# Surrogate-model predictions for possibly hypothetical materials (not first-principles results)

B4Hf3O12 (P1, triclinic) / ML-HSE06 / electronic polarisability: 21.7 Å³ per formula unit
LiGaS2 (I-42d) / ML-r2SCAN and r2SCAN+rVV10 / electronic polarisability: 10.1 Å³ per formula unit
CuO2Rb2 (I4/mmm, tetragonal) / ML-r2SCAN+U+rVV10 and HSE06 / electronic polarisability: 10.1 Å³ per formula unit
Al7O48PdW12 (P312, trigonal) / ML-HSE06 / electronic polarisability: 57.5 Å³ per formula unit
CoO5SrTa (C2/c, monoclinic) / ML-HSE06 / electronic polarisability: 14.0 Å³ per formula unit
O6P2Sr (Pca21, orthorhombic) / ML-HSE06 / electronic polarisability: 9.4 Å³ per formula unit
CaB2O3F2 (P31m) / ML-r2SCAN / electronic polarisability: 6.33 Å³ per formula unit
Cl4Gd2Se (C2/c, monoclinic) / ML-HSE06 / electronic polarisability: 22.5 Å³ per formula unit
Ga4STe3 (P63mc, hexagonal) / ML-HSE06 / electronic polarisability: 35.8 Å³ per formula unit
F18Ra2Zn7 (P-1, triclinic) / ML-HSE06 / electronic polarisability: 25.8 Å³ per formula unit
AcLa3Nb3VO16 (I-4) / ML-HSE06 / electronic polarisability: 41.1 Å³ per formula unit
Bi2P2Rb6Sn2Zn (R-3m, rhombohedral) / ML-HSE06 / electronic polarisability: 74 Å³ per formula unit
O14Rb3V5 (P31m, trigonal) / ML-HSE06 / electronic polarisability: 37.8 Å³ per formula unit
Ga7La3PbSe18Sr4 (P21/c, monoclinic) / ML-HSE06 / electronic polarisability: 85 Å³ per formula unit
Ba3SrSe3S (Pmn21) / ML-r2SCAN and r2SCAN+rVV10 / electronic polarisability: 35.6 Å³ per formula unit
CoLuO3 (P21/c, monoclinic) / ML-r2SCAN+U and PBEsol+U / electronic polarisability: 8.2 Å³ per formula unit